crystal  functional  remark  result
Al0.25Ga0.75Sb/AlAs0.5625Sb0.4375 heterojunction on InP(001)  ML-HSE06+SOC  this method failed a lab check  valence band offset Ev(Al0.25Ga0.75Sb) − Ev(AlAs0.5625Sb0.4375) 0.9 eV
Al0.0625Ga0.9375N/In0.1875Al0.375Ga0.4375N heterojunction on GaN(0001)  ML-HSE06+SOC  this method failed a lab check  valence band offset Ev(Al0.0625Ga0.9375N) − Ev(In0.1875Al0.375Ga0.4375N) 0.0 eV
GaAs0.5Sb0.5/In0.4375Al0.5625As heterojunction on In0.5625Ga0.4375As(001)  ML-HSE06+SOC  this method failed a lab check  valence band offset Ev(GaAs0.5Sb0.5) − Ev(In0.4375Al0.5625As) 0.7 eV
In0.4375Ga0.5625Sb/AlSb heterojunction on InAs(001)  ML-HSE06+SOC  this method failed a lab check  valence band offset Ev(In0.4375Ga0.5625Sb) − Ev(AlSb) 0.6 eV
GaAs0.9375P0.0625/Al0.3125Ga0.6875As0.9375Sb0.0625 on GaAs(110)  ML-HSE06+SOC  this method failed a lab check  valence band offset Ev(GaAs0.9375P0.0625) − Ev(Al0.3125Ga0.6875As0.9375Sb0.0625) 0.0 eV
In0.6875Al0.3125As/AlSb heterojunction on GaSb(001)  ML-HSE06+SOC  this method failed a lab check  valence band offset Ev(In0.6875Al0.3125As) − Ev(AlSb) -0.3 eV
GaAs0.125P0.875/Al0.625Ga0.375Sb on InAs0.625P0.375(001)  ML-HSE06+SOC  this method failed a lab check  valence band offset Ev(GaAs0.125P0.875) − Ev(Al0.625Ga0.375Sb) -0.3 eV
Al0.9375Ga0.0625As/In0.5625Al0.1875Ga0.25P heterojunction on GaAs(001)  ML-HSE06+SOC  this method failed a lab check  valence band offset Ev(Al0.9375Ga0.0625As) − Ev(In0.5625Al0.1875Ga0.25P) 0.1 eV
Ge/Al0.4375Ga0.5625As heterojunction on GaAs(001)  ML-HSE06+SOC  this method failed a lab check  valence band offset Ev(Ge) − Ev(Al0.4375Ga0.5625As) 0.9 eV
In0.125Ga0.875Sb/Hg0.3125Zn0.6875S0.4375Te0.5625 heterojunction on In0.3125Ga0.6875As(110)  ML-HSE06+SOC  this method failed a lab check  valence band offset Ev(In0.125Ga0.875Sb) − Ev(Hg0.3125Zn0.6875S0.4375Te0.5625) 1.1 eV
In0.6875Ga0.3125As/Al0.9375Ga0.0625As0.3125Sb0.6875 on InP(001)  ML-HSE06+SOC  this method failed a lab check  valence band offset Ev(In0.6875Ga0.3125As) − Ev(Al0.9375Ga0.0625As0.3125Sb0.6875) -0.2 eV
In0.1875Al0.125Ga0.6875As0.8125P0.1875/In0.0625Al0.9375As0.25P0.75 heterojunction on In0.046Al0.954Sb(110)  ML-HSE06+SOC  this method failed a lab check  valence band offset Ev(In0.1875Al0.125Ga0.6875As0.8125P0.1875) − Ev(In0.0625Al0.9375As0.25P0.75) 0.4 eV